Estimates, from a fitted model

Table. ML-estimated bulk modulus [GPa].
Ta4TiSi3 | 212
barium iron hydride Ba₂FeH₆ | 42.4
intermetallic CuSn₄ | 62
In₃SbBr₁₂ | 12.6
MnN₅Nd₃ | 148
osmium selenide OsSe | 92
BeP2Si | 105
CoPSe3 | 34.4
Hf4AlN3 | 219
SFe2O4 | 69
Sr₃Sm₄Ga₄S₂O₂₁ | 109
tantalum boride Ta₇B₃ | 266
Cd₃Sb₀.₃As₀.₇Cl₃ | 34.5
ordered Zr₀.₅Ti₀.₅B | 184
intermetallic Al₄CdAu | 90
lithium cerium neodymium germanide Li₅Ce₃NdGe₅ | 61
Sm₂S₂Te (space group P3̄m1) | 58
ytterbium barium aluminum oxide Yb₂BaAl₂O₇ | 141
Ge(W₃Se₄)₂ | 55
cerium carbide CeC | 88
titanium germanide Ti₂Ge | 134
nickel zirconium selenide Ni₂ZrSe₄ | 67
Na₂FeH₈Se₂O₁₂ | 35.2
CdSn₆C₂N₁₀ | 89